Estimates from a network trained on simulations for known or invented materials (not first-principles results):

Compound  Space group  System  Functional  Remark  Result
Bi₇Mg₂Rb₂₁TeSe₂₂  No. 198  -  ML-r2SCAN+rVV10 shifted to the HSE06 gap  -  direct absorption edge (α = 10 μm⁻¹) 2.81 eV
AgHfCa  No. 62  -  ML-r²SCAN  -  average sound velocity 2.11 km/s
BiAcF₆  No. 187  at 300 kelvin  ML-r2SCAN+rVV10  -  volumetric heat capacity at constant volume 2.55 MJ/(m³ K)
Au₂Mg₉Y  No. 141  -  ML-r²SCAN  -  CIE L* 87.3
Zn₄VZr  No. 216  -  ML-r²SCAN  -  degree of spin polarisation at the Fermi energy -43 %
Mg₁₇Eu₂  No. 166  -  ML-r²SCAN  -  Debye temperature θD 371 K
Cs₂GeBr₂F₄  No. 139  -  ML-r²SCAN  -  magnetization M 0.000 Bohr magnetons per atom
SrAgBiSe3  C2/m  -  ML-r2SCAN shifted to the HSE06 gap  -  direct absorption edge (α = 1 μm⁻¹) 1.68 eV
Ru₃Pt₂ZnO₁₂  No. 35  -  ML-r²SCAN  -  vibrational free energy F_vib at T = 50 K 72.2 meV atom⁻¹
FeGeP  P-1  -  ML-r²SCAN  -  energy of the lowest non-ferromagnetic order relative to the ferromagnetic state -15 meV per magnetic atom
RhNbSb  No. 216  -  ML-r²SCAN  -  product of resistivity and mean free path 18.6 ×10⁻¹⁶ Ω m²
AlGd₂O₃N  No. 107  at 300 kelvin  ML-r²SCAN  -  phonon frequency below which 90% of the heat is carried 379 1/cm
Co₆In₄B₂C  No. 14  -  ML-r²SCAN  -  elastic tensor component C44 71.0 GPa
UBi2  Pnma  -  ML-r²SCAN  -  minimum Drude plasma frequency over polarization directions 1.35 eV
AgAlO2  R-3m  -  ML-r²SCAN  -  conduction-band density-of-states effective mass 0.67 mₑ
barium metatantalate  No. 62  neutral Ba vacancy defect, barium chemical potential at its upper limit  ML-r²SCAN  -  net moment change 0.80 μ_B
HfZr₃S  No. 63  -  ML-r²SCAN  -  width of the energy range where the principal components of Re ε differ in sign 0.000 eV
Ca4TeSe2S  Imma  -  ML-r2SCAN+rVV10 and r2SCAN  -  intensity of the strongest infrared line 582 km/mol
Zn₃PdV₁₂  No. 47  -  ML-r²SCAN  -  cohesive energy 4.10 eV atom⁻¹
junction between In₀.₅Al₀.₁₈₇₅Ga₀.₃₁₂₅As and Al₀.₈₁₂₅Ga₀.₁₈₇₅As₀.₅Sb₀.₅, coherently strained to (001)-oriented InP  -  -  ML-HSE06+SOC  -  predicted energy gap of the second layer 1.55 eV
CaHgSe₂  No. 26  -  ML-r2SCAN+rVV10  -  ZPVE 22.5 meV atom⁻¹
amorphous Zn-W-In-O (cation ratio Zn:W:In = 55:23:22)  -  -  ML-r2SCAN+rVV10  a learned potential made the glass  mean nearest-neighbour bond distance 1.996 Å
Mg2Ni12Ge7  P-6  -  ML-r²SCAN  -  minimum plasma frequency 2.65 eV
Ti₂H₁₃C₁₈N₂F₅  No. 99  -  ML-r2SCAN+rVV10  -  volumetric mass density 1.79 g cm⁻³
Al₂PdCo₂Sc₅  No. 127  -  ML-r²SCAN  -  RMS Fermi velocity 2.59 ×10⁵ m/s
CoLuCsSe₃  No. 119  -  ML-r2SCAN+U  -  spacing between the uppermost valence band and the next one of like spin 0.128 eV
Zr3Pd4  R-3  -  ML-r²SCAN  -  average imaginary part of the interband relative permittivity (800–2500 nm) 44.3
LaAg2F6  C2/m  -  ML-r²SCAN  -  largest phonon DOS gap 14 1/cm
La2OTeF2  R-3m  -  ML-r²SCAN  -  electronic polarizability 16.7 Å³ per formula unit
RhLa₃C₄  No. 71  -  ML-r²SCAN  -  Debye temperature θD 314 K
MoO2F2  R3c  -  ML-r2SCAN+SOC  -  conduction band spin-splitting energy 24.3 meV
Au₃Cu₁₂Al  No. 221  -  ML-r²SCAN  -  cohesive energy 3.88 eV atom⁻¹